A fitted model's guesses for materials that may not exist.

With ML-r2SCAN+rVV10 with HSE06 band edges, we obtain for BaAgSb (10-12) [P6_3/mmc] on top of BaO (100) [Fm-3m], coincidence cell 2 a valence band offset of the film with respect to the substrate of 2.6 eV.
Calculations on BaF2 (110) [Fm-3m] on top of GeSe (100) [Pnma] with ML-r2SCAN+rVV10 with HSE06 band edges yield a valence band offset of the film with respect to the substrate of -4.1 eV.